Formula & Functional & Remark & Φ_Bn [eV] \\
\hline
Ni2In3 on N-terminated diamond(001) & ML-r2SCAN with HSE06 band edges & this method failed a lab check & 3.3 \\
ZrC/ZnSe(001) interface & ML-r2SCAN with HSE06 band edges & this method failed a lab check & 0.6 \\
Nb₃Ga/Si(001) interface, with Sb segregation & ML-r2SCAN with HSE06 band edges & this method failed a lab check & 0.3 \\
Pt₂Ge/Si(111) interface, with As segregation & ML-r2SCAN with HSE06 band edges & this method failed a lab check & 0.5 \\